A fitted model's guesses for known or invented materials:

Zr3Ir on 3C-SiC(110)
functional: ML-r²SCAN with HSE06 band edges
remark: this method failed a lab check
n-type SBH: 0.45 eV

tantalum disulfide deposited on 4H-SiC(0001)
functional: ML-r²SCAN with HSE06 band edges
remark: this method failed a lab check
n-type SBH: 0.29 eV

RhPb2 on AlSb(001)
functional: ML-r²SCAN with HSE06 band edges
remark: this method failed a lab check
n-type SBH: 0.98 eV

Nb3Ir on Ge(001)
functional: ML-r²SCAN with HSE06 band edges
remark: this method failed a lab check
n-type SBH: 0.51 eV

vanadium deposited on germanium(001)
functional: ML-r²SCAN with HSE06 band edges
remark: this method failed a lab check
n-type SBH: 0.59 eV

dicobalt silicide deposited on silicon(001), with interfacial Er
functional: ML-r²SCAN with HSE06 band edges
remark: this method failed a lab check; 4f levels left out
n-type SBH: 0.36 eV

ScRh3 on H-terminated diamond(111)
functional: ML-r²SCAN with HSE06 band edges
remark: this method failed a lab check
n-type SBH: 4.22 eV

Zr$_{5}$Te$_{4}$ deposited on AlGaSb$_{2}$(001)
functional: ML-r²SCAN with HSE06 band edges
remark: this method failed a lab check
n-type SBH: 0.55 eV

MgAg deposited on silicon(110)
functional: ML-r²SCAN with HSE06 band edges
remark: this method failed a lab check
n-type SBH: 0.58 eV

VRh deposited on germanium(111)
functional: ML-r²SCAN with HSE06 band edges
remark: this method failed a lab check
n-type SBH: 0.60 eV

divanadium carbide deposited on gallium arsenide (001)
functional: ML-r²SCAN with HSE06 band edges
remark: this method failed a lab check
n-type SBH: 0.57 eV

ScIr$_{2}$ deposited on β-Ga$_{2}$O$_{3}$(100)
functional: ML-r²SCAN with HSE06 band edges
remark: this method failed a lab check
n-type SBH: 0.25 eV